Estimated by a model fitted to DFT

ML-HSE06 predicts that Lu on Hf's site next to W on Hf's site in polar orthorhombic HfO2 has an association energy for Lu_Hf(-1) + W_Hf(-6) → Lu_Hf–W_Hf(-7) of -0.57 eV. ML-estimated r2SCAN gives interstitially diffusing Ta [+1] in α-Al2O3 an activation energy for migration of 2.78 eV. ML-HSE06 gives the first-neighbour pair formed by the H_i defect and Ni at a site normally held by Al in wurtzite AlN (remark: shallow levels aren't counted) a (0/-2) level measured from the valence band maximum of 4.05 eV. surrogate HSE06 predicts that the Bi_C substitutional defect adjacent to substitutional Na on the C site in 4H-SiC has an energy released by the reaction Bi_C(+1) + Na_C(+1) → Bi_C–Na_C(+2) of 1.05 eV.